Machine-learning estimates, not calculations

Compound, Theory, Remark, Work of separation (WoS) [J m-2]
tetragonal Hf3Ge2(110)/orthorhombic GeS(001) interface, ML-predicted r2SCAN+rVV10, this method failed a lab check: work of separation, 2.49